Surrogate-model predictions

{"compound": "interface between Ca(001) and AlN(10−10)", "method": "ML-predicted r2SCAN+rVV10", "remark": "this method failed its lab check", "separation work [J/m^2]": 1.74}
{"compound": "monoclinic Nb6C5(110) covered by cubic Cr3Si(110)", "method": "ML-predicted r2SCAN+rVV10", "ideal work of separation (W_sep) [J/m^2]": 5.75}
{"compound": "Cmcm LaRh(010) on Fm-3m HfN(100)", "method": "ML-predicted r2SCAN+rVV10", "ideal work of separation (W_sep) [J/m^2]": 1.48}
{"compound": "hexagonal Ru(10-10) covered by cubic HfIr3(100)", "method": "ML-predicted r2SCAN+rVV10", "ideal work of separation (W_sep) [J/m^2]": 5.97}
{"compound": "W(100) (Im-3m) covered by monoclinic Ir4Si5(10-1)", "method": "ML-predicted r2SCAN+rVV10", "ideal work of separation (W_sep) [J/m^2]": 4.6}
{"compound": "monoclinic In6S7(001) covered by tetragonal TiGa3(112)", "method": "ML-predicted r2SCAN+rVV10", "remark": "this method failed a lab check: work of separation", "ideal work of separation (W_sep) [J/m^2]": 1.03}
{"compound": "cubic Li3Sb(100) covered by tetragonal BaHBr(001)", "method": "ML-predicted r2SCAN+rVV10", "ideal work of separation (W_sep) [J/m^2]": 0.57}
{"compound": "CuPd(110) on Y2SiO5(−111) (X2 oxyorthosilicate structure)", "method": "ML-predicted r2SCAN+rVV10", "remark": "this method failed a lab check: a work of adhesion's change between two substrates", "separation work [J/m^2]": 1.12}